Estimates for ideal, clean interfaces

With estimated r2SCAN+rVV10, we obtain for Sr-terminated SrMoO3 (001) covered by Zn (0001) (remark: this method has passed no lab check, and failed one on pairs that react) an interfacial work of separation of 0.97 J/m^2.
Calculations on P4/mmm MnIr(101) on P6322 Ni3N(0001) with estimated r2SCAN+rVV10 yield an interfacial work of separation of 4.5 J/m^2.
Calculations on CaMg2Bi2 (0001) (P-3m1)/CuI (110) (F-43m) with estimated r2SCAN+rVV10 yield an interfacial work of separation of 0.48 J/m^2.
Calculations on P63mc CdSe(11-20) on R-3 BaSnF6(10-10) with estimated r2SCAN+rVV10 yield an interfacial work of separation of 0.37 J/m^2.
With estimated r2SCAN+rVV10, we obtain for W (100) (Pm-3n)/MgI2 (0001) (P-3m1) (remark: this method failed a lab check: work of separation) an interfacial work of separation of 0.5 J/m^2.
Calculations on SrRuO3 (100) (Pnma)/Y2C3 (110) (I-43d) with estimated r2SCAN+rVV10 yield an interfacial work of separation of 3.45 J/m^2.
With estimated r2SCAN+rVV10, we obtain for P-3m1 PdTe2(0001) on Pm-3m Ni3Si(100) an interfacial work of separation of 2.76 J/m^2.
With estimated r2SCAN+rVV10, we obtain for YGe3 (001) (Cmcm)/Ti2AlN (0001) (P63/mmc) an interfacial work of separation of 3.59 J/m^2.
With estimated r2SCAN+rVV10, we obtain for Pd2Si (0001) (P-62m)/TiAl3 (112) (I4/mmm) an interfacial work of separation of 3.1 J/m^2.
Calculations on ScSi (010) (Cmcm)/CoSn2 (110) (I4/mcm) with estimated r2SCAN+rVV10 yield an interfacial work of separation of 1.92 J/m^2.
Calculations on Pnnm NiSb2(010) on Pnma Co2Si(001) with estimated r2SCAN+rVV10 yield an interfacial work of separation of 2.26 J/m^2.
Calculations on TaRu (101) (P4/mmm)/Y2BiO2 (101) (I4/mmm) with estimated r2SCAN+rVV10 yield an interfacial work of separation of 2.26 J/m^2.
With estimated r2SCAN+rVV10, we obtain for Pm-3m LaMg(100) on R-3m NaN3(01-12) (remark: this method failed a lab check: work of separation) an interfacial work of separation of 0.61 J/m^2.
With estimated r2SCAN+rVV10, we obtain for P63/mmc Sr(10-10) on Pbcn Mo2C(111) an interfacial work of separation of 2.25 J/m^2.
With estimated r2SCAN+rVV10, we obtain for Fm-3m Au(100) on Cmcm BaPd(010) an interfacial work of separation of 1.71 J/m^2.
With estimated r2SCAN+rVV10, we obtain for Ni3Sn4 (100) (C2/m)/NbP (001) (I41md) an interfacial work of separation of 3.81 J/m^2.
Calculations on Pm-3m TiRu(111) on I4/mmm Tb2O2Te(102) with estimated r2SCAN+rVV10 (remark: this method failed a lab check: work of separation) yield an interfacial work of separation of 2.1 J/m^2.
With estimated r2SCAN+rVV10, we obtain for Nb2C (201) (Pnma)/CuSe2 (010) (Pnnm) an interfacial work of separation of 3.18 J/m^2.
With estimated r2SCAN+rVV10, we obtain for Pm-3m CsHgF3(110) on Fm-3m CaF2(110) an interfacial work of separation of 0.71 J/m^2.
Calculations on CuGaO2 (01-12) (R-3m)/SrBiO3 (010) (P21/c) with estimated r2SCAN+rVV10 yield an interfacial work of separation of 1.52 J/m^2.
With estimated r2SCAN+rVV10, we obtain for BeSiN2 (010) (Pna21)/TiS3 (10-1) (P21/m) an interfacial work of separation of 0.39 J/m^2.
With estimated r2SCAN+rVV10, we obtain for MgAu (110) (Pm-3m)/NiAl (110) (Pm-3m) an interfacial work of separation of 2.38 J/m^2.
Calculations on BaMoO3 (110) (Pm-3m)/KAuO2 (010) (Pmmm) with estimated r2SCAN+rVV10 (remark: this method failed a lab check: work of separation) yield an interfacial work of separation of 0.28 J/m^2.
With estimated r2SCAN+rVV10, we obtain for CaZn2P2 (0001) (P-3m1)/Pb3O4 (100) (Pbam) an interfacial work of separation of 0.75 J/m^2.
Calculations on LiGa (111) (Fd-3m)/ZrO2 (100) (Pca21) with estimated r2SCAN+rVV10 (remark: this method failed a lab check: work of separation) yield an interfacial work of separation of 1.12 J/m^2.
With estimated r2SCAN+rVV10, we obtain for Sb2S3 (100) (Pnma)/Au2O3 (110) (Fdd2) an interfacial work of separation of 1.45 J/m^2.
With estimated r2SCAN+rVV10, we obtain for Hf2Si (001) (I4/mcm)/BaPd (010) (Cmcm) an interfacial work of separation of 2.07 J/m^2.
With estimated r2SCAN+rVV10, we obtain for ScAl3 (111) (Pm-3m)/Al4C3 (0001) (R-3m) (remark: this method failed a lab check: work of separation) an interfacial work of separation of 1.17 J/m^2.
Calculations on F-43m GaAs(110) on I-42d CuGaSe2(101) with estimated r2SCAN+rVV10 yield an interfacial work of separation of 0.62 J/m^2.
With estimated r2SCAN+rVV10, we obtain for ThP (100) (Fm-3m)/BaCu2S2 (100) (Pnma) (remark: this method failed a lab check: work of separation) an interfacial work of separation of 1.83 J/m^2.
Calculations on R-3m KErTe2(10-11) on P-3m1 BaMg2P2(10-11) with estimated r2SCAN+rVV10 yield an interfacial work of separation of 0.59 J/m^2.
With estimated r2SCAN+rVV10, we obtain for Mg (10-10) (P63/mmc)/YScO3 (110) (Pnma) (remark: this method failed a lab check: work of separation) an interfacial work of separation of 1.22 J/m^2.